Predictions of a model fitted to DFT for real and hypothetical materials (not simulated directly)

1. amorphous Zr55Sc41Sr4 oxide: ML-r2SCAN with HSE06's shift (remark: a learned potential made the glass; this method failed a lab check) estimated Tauc bandgap E_g 5.19 eV
2. zinc indium selenide (space group Fd-3m): ML-r2SCAN+rVV10 electron effective mass 0.121 m₀
3. CsScCoSe2O9 (space group P321): ML-r2SCAN+U electron effective mass 0.75 m₀
4. Cr3F7 (space group I4/mmm), (001) surface: ML-r2SCAN+rVV10 VBM depth below vacuum 4.91 eV
5. Sr2ZrO4 (space group I4/mmm): ML-r2SCAN, quasi-harmonic to first order α_V/3 at 300 K (r2SCAN) 10.5 ×10⁻⁶ K⁻¹
6. V5NiPt2 (space group P-4m2), (210) surface: ML-r²SCAN E_surf 2.64 J/m²
7. Se-Ga-Sb-Si glass (27 at.% Ga, 13 at.% Sb and 9 at.% Si, balance Se): an ML model of a learned potential dens. 4.58 g/cm3
8. Ti-Sn-Zn-O glass (cation ratio Ti:Sn:Zn = 40:38:22): ML-r²SCAN (remark: a learned potential made the glass) static dielectric constant ε_0 19.1